These calculated values have been blurred a little, so none is exact.

Evaluating the binding energy (positive if they attract) (between neutral defects) for the Mn(Ga)-As(N) associate in wurtzite GaN (P6_3mc) with approximate HSE06 gives 0.55 eV.
The approximate HSE06 number for the binding energy (positive if they attract) (between neutral defects) of the C(O)-Al(Zr) associate in Hf1 O4 Zr1 (Pc, an ordered alloy) is 3.27 eV.
Approximate HSE06 binding energy (positive if they attract) (between neutral defects) for the Vac(As)-Te(As) associate in CuAu-type InGaAs2 (an ordered alloy): about -0.2 eV.
According to approximate HSE06, the binding energy (positive if they attract) (between neutral defects) for Al on Si's site next to a vacancy of Si in diamond cubic Si (Fd-3m) equals 2.1 eV.
For S on P's site next to Sn on In's site in zinc-blende InP (F-43m), we find the approximate HSE06 binding energy (positive if they attract) (between neutral defects) to be -0.10 eV.
What does approximate HSE06 give for the binding energy (positive if they attract) (between neutral defects) of the Mg(Al)-Mg(Al) associate in theta-Al2O3? -0.2 eV.
We consider Al on La's site next to Hf on La's site in hexagonal La2O3 (P-3m1) (remark: a level of Hf_La(0) may be missing), for which the approximate HSE06 binding energy (positive if they attract) (between neutral defects) is 0.09 eV.
For the H(i)-Na(Zn) associate in wurtzite ZnO (remark: a level of Na_Zn may be missing), the binding energy (positive if they attract) (between neutral defects) at the approximate HSE06 level of theory is 2.7 eV.
As for the H(i)-F(i) associate in monoclinic ZrO2 (remark: F_i–H_i can rearrange into a lower defect; the host may rearrange around F_i(0); F_i can rearrange into a lower defect), the binding energy (positive if they attract) (between neutral defects) with approximate HSE06 comes out at 4.4 eV.
When the Vac(O)-Mg(Si) associate in α-quartz SiO2 (remark: the host may rearrange around Mg_Si(0)) is treated with approximate HSE06, the binding energy (positive if they attract) (between neutral defects) is about 5.9 eV.
The approximate HSE06 functional places the binding energy (positive if they attract) (between neutral defects) for the F(i)-P(Ge) associate in zinc-blende SiGe (an ordered alloy) (remark: F_i can rearrange into a lower defect) at 1.70 eV.
Q: What is the approximate HSE06 binding energy (positive if they attract) (between neutral defects) for the S(O)-S(O) associate in low quartz (SiO2)? A: about 0.2 eV.
[approximate HSE06] The binding energy (positive if they attract) (between neutral defects) for the O(i)-Vac(Si) associate in 4H-SiC (P6_3mc) (remark: v_Si–O_i(0) can rearrange into a lower defect; v_Si–O_i can rearrange into a lower defect; v_Si can rearrange into a lower defect) is about 3.9 eV.
Evaluating the binding energy (positive if they attract) (between neutral defects) for the Zn(Ga)-As(N) associate in wurtzite GaN (P6_3mc) (remark: As_N–Zn_Ga can rearrange into a lower defect) with approximate HSE06 gives 0.9 eV.
With approximate HSE06, the binding energy (positive if they attract) (between neutral defects) for the F(i)-As(N) associate in wurtzite GaN (P6_3mc) (remark: As_N–F_i can rearrange into a lower defect; F_i can rearrange into a lower defect) is 0.79 eV.
